Estimates, from a fitted model

The room-temperature ML-estimated ε_0 of MgP2H4Cl8 is 5.1.